ML estimates for materials that may not exist.

With an ML model of a dielectric-dependent hybrid with spin–orbit coupling, we obtain for β-In0.25Al0.75GaO3/β-Ga0.5Al1.5O3 on a (001) β-Ga2O3 substrate (remark: this method failed a lab check) a conduction band lineup (second layer measured from the first layer) of 0.8 eV.
Calculations on the (20-1) surface of Ir4CuSi3 (space group P21/m) with ML-DFT-r2SCAN yield a ΔE_S* (r2SCAN) of -1.5 eV.
Calculations on the (0001) BaICl2 surface (space group R-3m, rhombohedral) with ML-DFT-r2SCAN yield an ionization energy of 6.7 eV.
Calculations on orthorhombic CaAg(001) deposited on cubic ErAuSn(110) with ML-r²SCAN+rVV10 (remark: this method failed a lab check) yield a separation work of 1.9 J/m2.
Calculations on the Cu3Au(111)–single-layer MoS2 interface with ML-r²SCAN+rVV10 with HSE06 band edges (remark: this method failed a lab check) yield an electron injection barrier of 0.5 eV.
Calculations on LaAgSi5 (space group P4/mmm) with ML-r²SCAN+rVV10 yield a shear modulus G of 37 GPa.
With ML-DFT-r2SCAN, we obtain for the (110) surface of Pr6YSi4Ag3S20 (space group P-1) an E_surf of 0.5 J/m2.
With ML-DFT-r2SCAN, we obtain for Pd2SnSi2 (space group P4/mbm, tetragonal) a formation energy per atom of -0.3 eV per atom.
Calculations on the Au(001)/AlF3(11−20) interface with ML-r²SCAN+rVV10 with HSE06 band edges yield an electron injection barrier of 2.0 eV.
With an ML model of the study of a defect (r²SCAN, against HSE06's band edges), we obtain for interstitial Na in CaY2O4 (space group Fd-3m) (remark: further charges may be stable) an E_form (mid-gap Fermi level, growth conditions favoring the defect) of -0.7 eV.
With ML-DFT-r2SCAN, we obtain for the tin–molybdenum anti-site defect pair in SnMoO2S2 (space group P3m1, trigonal) (charge: 0) an energy cost of swapping two nearby atoms of 3.0 eV.
Calculations on the (11-20) surface of Sc3SbSe2 (space group R-3m) with ML-DFT-r2SCAN yield a work function of 3.3 eV.
Calculations on Cu2MoSe4 (space group P-42m, tetragonal) (calculated at 300 K) with ML-r²SCAN+rVV10 yield a lattice thermal conductivity without isotope scattering of 5 W/(m·K).
Calculations on O migration by the vacancy mechanism in Ti2SiO6 (space group P42/mcm) (charge: -2, path: the easiest) with ML-HSE06 on a learned potential's paths yield a migration barrier of 0.9 eV.
Calculations on NaTl2SrCl6 (space group I4/m, tetragonal) with ML-r²SCAN+U+rVV10 yield an estimated VBM–CBM gap of 0.0 eV.
Calculations on Ba23Ge5Pd3N5 (space group P4mm, tetragonal) with ML-DFT-PBEsol yield an electron-phonon resistivity at 300 K of 160 uOhm cm.